According to ML-r2SCAN with HSE06 band edges, O vacancy in Ge2WO6 [P1] (in the growth that favours it most) (remark: further charges may be stable) has a formation energy (EF = Eg/2) of 1.46 eV.
According to ML-RPBE, a (401) slab of LiCr4N5 [C2/m, no. 12] has a RPBE adsorption energy of Cl of -0.54 eV.
According to ML-rev-vdW-DF2, Ca2HfPaBeN5 [P2/m, no. 10] has a heat of formation of -1.56 eV/atom.
According to ML-DFT (r2SCAN), the (133) surface of Y2Co2Pt3B4 [Fmmm] has a workfunction of 4.18 eV.
According to ML-DFT (r2SCAN), Al5Co56PtN [P-1, no. 2] has a bulk elastic modulus of 200 GPa.
At the ML-HSE06 with spin–orbit coupling level, ZnSe/GaP0.125Sb0.875 on InP(001) (remark: this method failed a lab check) shows a CBM of GaP0.125Sb0.875 relative to ZnSe of 0.29 eV.
According to ML-hybrid DFT (HSE06), F_{S} in Cs3Li2MgPSeS [P4/nmm, no. 129] (remark: further charges may be stable) has a transition level ε(0/-) measured from the VBM of 2.35 eV.
At the ML-r2SCAN+U level, Rb3(SO4)F [I4/mcm, no. 140] shows a shear modulus of elasticity of 16.4 GPa.
At the ML-r2SCAN+rVV10 level, NaPdBr5 [C2/c, no. 15] shows a hole mass of 1.09 mₑ.
At the ML-DFT (r2SCAN) level, a neutral O vacancy in Cs2Rb3IO6 [C2/m] (O-rich) shows a defect formation enthalpy ΔHf of 1.92 eV.
According to ML-DFT (r2SCAN), Be2(BO3)F [R-3c, no. 167] has an estimated bandgap energy of 6.83 eV.
At the ML-DFT (r2SCAN) level, a (100) slab of Mg3Nb15In2Ga3 [Imm2, no. 44] shows a surface energy γ of 1.86 J m-2.